Machine-learning estimates, not calculations

With surrogate r2SCAN+rVV10, we obtain for Fm-3m Pt(110) on P21/m NbSe3(001) a W_sep of 2.05 J m⁻².

With surrogate r2SCAN+rVV10, we obtain for monoclinic Nb2Se(001) with a body-centered cubic sodium(100) overlayer a W_sep of 0.62 J m⁻².

Calculations on trirutile-type magnesium tantalate (101) with a β-Ta2N(10-10) overlayer with surrogate r2SCAN+rVV10 (remark: this method failed a lab check: work of separation) yield a W_sep of 2.22 J m⁻².

Calculations on lanthanum(001) on top of K-ended cubic perovskite-structured potassium magnesium fluoride (001) with surrogate r2SCAN+rVV10 (remark: this method failed a lab check: a work of adhesion's change between two substrates) yield a W_sep of 0.41 J m⁻².

With surrogate r2SCAN+rVV10, we obtain for Pm-3m FeNi3(110) on I4/mcm Nb5Si3(110) a W_sep of 4.34 J m⁻².

With surrogate r2SCAN+rVV10, we obtain for tetragonal Zr3Te(100) with a D019 trititanium aluminide (10-10) overlayer a W_sep of 3.13 J m⁻².

Calculations on sillenite-type bismuth silicon oxide (110) with a cubic nickel monoaluminide (110) overlayer with surrogate r2SCAN+rVV10 (remark: this method failed a lab check: work of separation) yield a W_sep of 1.39 J m⁻².

Calculations on Pnma SrNbO3(010) on I4/mcm Ir3Si(001) with surrogate r2SCAN+rVV10 yield a W_sep of 2.94 J m⁻².

With surrogate r2SCAN+rVV10, we obtain for I4/mmm MoSi2(110) on Fd-3m HfMo2(100) a W_sep of 4.28 J m⁻².

With surrogate r2SCAN+rVV10, we obtain for orthorhombic Te2SO7(010) with a cubic boron phosphide (100) overlayer a W_sep of 1.05 J m⁻².

With surrogate r2SCAN+rVV10, we obtain for Pm-3m SrMg(110) on P4/mbm Ta3B2(111) a W_sep of 2.44 J m⁻².

Calculations on face-centered cubic gold(100) with a rutile-type ruthenium dioxide (100) overlayer with surrogate r2SCAN+rVV10 yield a W_sep of 1.03 J m⁻².

With surrogate r2SCAN+rVV10, we obtain for cubic hafnium carbide (100) with an α-Tl(10-11) overlayer a W_sep of 1.13 J m⁻².

With surrogate r2SCAN+rVV10, we obtain for R-3m CuInO2(11-20) on Pm-3m KMgF3(110) a W_sep of 0.58 J m⁻².

Calculations on cubic lanthanum phosphide (100) with a cubic ruthenium ditelluride (100) overlayer with surrogate r2SCAN+rVV10 yield a W_sep of 0.67 J m⁻².

Calculations on foordite tin niobate (100) with a cubic potassium selenide (110) overlayer with surrogate r2SCAN+rVV10 yield a W_sep of 0.8 J m⁻².

With surrogate r2SCAN+rVV10, we obtain for orthorhombic silver(III) oxide (010) with a tetragonal TaRu(110) overlayer (remark: this method failed a lab check: work of separation) a W_sep of 8.28 J m⁻².

With surrogate r2SCAN+rVV10, we obtain for monoclinic titanium trisulfide (10-1) with a cubic cadmium fluoride (110) overlayer a W_sep of 0.73 J m⁻².

Calculations on Im-3m W(111) on Fm-3m PtIn2(111) with surrogate r2SCAN+rVV10 yield a W_sep of 3.94 J m⁻².

Calculations on cubic scandium nitride (100) with a hexagonal tantalum disilicide (10-10) overlayer with surrogate r2SCAN+rVV10 (remark: this method failed a lab check: work of separation) yield a W_sep of 2.04 J m⁻².

Calculations on kesterite-type Cu2ZnGeTe4(001) with a cubic perovskite potassium magnesium hydride (100) overlayer with surrogate r2SCAN+rVV10 yield a W_sep of 0.63 J m⁻².

Calculations on orthorhombic strontium pyrotantalate (010) with a B1 thorium monoselenide (100) overlayer with surrogate r2SCAN+rVV10 (remark: this method failed a lab check: work of separation) yield a W_sep of 0.94 J m⁻².

With surrogate r2SCAN+rVV10, we obtain for P-6m2 WC(10-10) on Fm-3m HoTe(100) a W_sep of 2.08 J m⁻².

With surrogate r2SCAN+rVV10, we obtain for palmierite-type barium orthovanadate (0001) with a body-centered tetragonal protactinium(110) overlayer (remark: this method failed a lab check: work of separation) a W_sep of 1.65 J m⁻².